# Neural-network predictions for known or invented materials (not first-principles results)

[ML-r2SCAN+U+rVV10 and HSE06] theophrastite (nickel hydroxide): electronic permittivity = 3.06
[ML-r2SCAN] silver metaborate [I4̄m2, No. 119]: electronic permittivity by r2SCAN = 4.57
[ML-HSE06] Bi₃NaO₄Cl₂ [Amm2, No. 38]: electronic permittivity = 4.57
[ML-r2SCANh] BiCrO₃ [Pccn, No. 56]: electronic permittivity = 6.37
[ML-HSE06] TiNa₂Cs₂O₄ [P1̄, No. 2]: electronic permittivity = 2.87
[ML-HSE06] NaSb2F7·H2O [P21/c]: electronic permittivity = 2.40
[ML-r2SCAN] PbLi₂TeO₆ [C2, No. 5]: electronic permittivity = 3.91
[ML-HSE06] LaCrP₂O₈ [P3m1, No. 156]: electronic permittivity = 3.20
[ML-HSE06] barium fluoride [Fm3̄m, No. 225]: electronic permittivity = 2.19
[ML-r2SCAN] SnTiMg₂O₆ [Pmc2₁, No. 26]: electronic permittivity = 4.25
[ML-r2SCAN and r2SCAN+rVV10] Sr₅As₂O₂ [Ima2, No. 46]: electronic permittivity = 5.83
[ML-r2SCAN] Zr₂MgCaN₄ [R3̄m, No. 166]: electronic permittivity = 7.72
[ML-r2SCANh] AlCuGeSe₄ [I4̄, No. 82]: electronic permittivity = 7.19
[ML-r2SCAN] AlBO3 [Pnma]: electronic permittivity by r2SCAN = 3.04
[ML-HSE06] Mg₅Ba₅Si₂Ge₃ [Pnma, No. 62]: electronic permittivity = 16.0
[ML-HSE06] C₁₂H₁₉CuN₅O₂S [P1̄, No. 2]: electronic permittivity = 2.86
[ML-HSEsol] BeCd₃Se₄ [P4̄3m, No. 215]: electronic permittivity = 6.02
[ML-r2SCAN] GaLi₃S₃ [P2₁/c, No. 14]: electronic permittivity = 3.98
[ML-r2SCANh] CdZr₂Ca₂SrO₈ [P4/mmm, No. 123]: electronic permittivity = 3.91
[ML-HSE06] Cu₂SrBaF₈ [R3m, No. 160]: electronic permittivity = 2.32
[ML-r2SCAN] BiSrCaLiSe [C2/c, No. 15]: electronic permittivity by r2SCAN = 7.49
[ML-HSE06] VNbSr₂O₆ [C2/m, No. 12]: electronic permittivity = 4.93
[ML-r2SCAN] Hg₃RbCl₇ [C2/m, No. 12]: electronic permittivity by r2SCAN = 3.48
[ML-HSE06] LiAlC₂O₄ [P2₁/m, No. 11]: electronic permittivity = 2.74
[ML-r2SCAN] Cs3RbK4Br8 [C2/m]: electronic permittivity by r2SCAN = 2.46
[ML-r2SCAN] RbLi2AsS4 [I-42m]: electronic permittivity by r2SCAN = 3.91
[ML-HSE06] ZnBeMg₂S₄ [P3̄1m, No. 162]: electronic permittivity = 5.30
[ML-HSE06, on the structure from r2SCAN] GeSi₂ [Cmce, No. 64]: electronic permittivity in HSE06 = 12.3
[ML-HSE06] Y₁₅LuSe₂₄ [C2, No. 5]: electronic permittivity = 6.21
[ML-HSE06] PdK₂O₆ [Fm3̄m, No. 225]: electronic permittivity = 3.48
[ML-r2SCANh] ordered Mg₀.₅Zn₀.₅O [I4₁/amd, No. 141]: electronic permittivity = 3.65
[ML-HSE06] lead thiosilicate [P2₁/c, No. 14]: electronic permittivity = 6.61